Neural-network predictions for possibly hypothetical materials.

According to ML-r2SCAN meta-GGA, Cs₃Rb₃Ni₂Sn₈ in Pmmn has an ion-clamped dielectric constant of 9.

At the ML-r²SCAN+rVV10 level, C₁₂H₁₄FeCl₄O₆ in P1̄ shows a modulus of elasticity in shear of 8 GPa.

According to ML-r²SCAN+rVV10, a (131)-oriented Y₆GaSe₂S₃ surface in C2/m has a workfunction of 2.8 eV.

At the ML-r2SCAN meta-GGA level, crystalline Ta₃TiN₄ in contact with a-Al₂O₃ (remark: a learned potential made the glass) shows a work of separation W_sep without relaxation of 1.0 J m-2.

At the ML-HSE06 hybrid DFT level, MgBe₆C₂N₂ in P6₃/mcm shows an estimated band-gap energy of 2.7 eV.

At the ML-r²SCAN with HSE06 band edges level, the point defect Si_Mg in magnesium silicon nitride (MgSiN₂) in Pna2₁ (remark: further charges may be stable) shows a (+/0) level relative to the valence band maximum of 3.9 eV.

At the ML-r2SCAN meta-GGA level, EuOs₄B₄ in P4₂/n shows a formation energy from the elements of -0.4 eV per atom.

According to ML-r²SCAN+rVV10 with HSE06 band edges, a Cr(110) contact to monolayer HfS₂ (remark: this method failed a lab check) has an n-type Schottky barrier of 0.5 eV.